Estimated by a model fitted to DFT

{"formula": "Pnma Ca3SiO(100) on Cmce P(010)", "xc": "ML-predicted r2SCAN+rVV10", "ideal work of separation (W_sep) [J/m^2]": 1.2}